Crystal & Space group & System & Method & Surface formation energy [J/m2] \\
\hline
La₄Cu₅Ru & C2, no. 5 & (111̄) surface plane & ML-r2SCAN & 0.89 \\
Ti₅TaSi₄ & P4/m, no. 83 & (130) surface plane & ML-r2SCAN & 2.34 \\
Hf₇Nb₇Re₇C₁₆ & P6̄m2, no. 187 & (101̄2) surface plane & ML-r2SCAN & 2.81 \\
BaBi2 & P4/nmm & (001) surface & ML-r2SCAN+rVV10 & 0.46 \\
AgPtSe₂ & P4₂/mnm, no. 136 & (110) surface plane & ML-r2SCAN & 0.42 \\
GaTe₂Cl & I2₁2₁2₁, no. 24 & (001) surface plane & ML-r2SCAN & 0.06 \\
Ca₂NdCu₂NbO₈ & I4/mcm, no. 140 & (101) surface plane & ML-r2SCAN & 1.15 \\
PrPo4O9 & P1 & (001) surface & ML-r2SCAN & 0.43 \\